Surrogate-model predictions for materials that may not exist.

tetragonal ScTiAl2 in P4/mmm; ML-r2SCAN meta-GGA; interband ε2 (2 eV) 18.4
triclinic Sr11Ca7Zn2Bi4 in P-1; ML-r2SCAN meta-GGA; interband ε2 (2 eV) 9.9
orthorhombic HfCrB2 in Amm2; ML-r2SCAN meta-GGA; interband ε2 (2 eV) 23.5
Cs3Ba6As12Pd9Ru in P4/nmm; ML-r2SCAN meta-GGA; interband ε2 (2 eV) 8.1
Ir2PdSe in P21/c; ML-r2SCAN meta-GGA; interband ε2 (2 eV) 25.6
triclinic La8Yb3TmSe4S12 in P1; ML-r2SCAN+rVV10; interband ε2 (2 eV) 0.91
trigonal Zn2Ag5Ge in P312; ML-r2SCAN meta-GGA; interband ε2 (2 eV) 16.7
Ni4SiC in Pnma; ML-r2SCAN meta-GGA; interband ε2 (2 eV) 19.8
monoclinic Si2Ni4Pd4S in C2/m; ML-r2SCAN meta-GGA; interband ε2 (2 eV) 18.1
monoclinic Pd6InBi11 in Cm; ML-r2SCAN meta-GGA; interband ε2 (2 eV) 25.0
cubic La3GeI3 in I4132; ML-r2SCAN+rVV10; interband ε2 (2 eV) 4.21
orthorhombic Ag8Ga2Sn in Pmm2; ML-r2SCAN meta-GGA; interband ε2 (2 eV) 14.3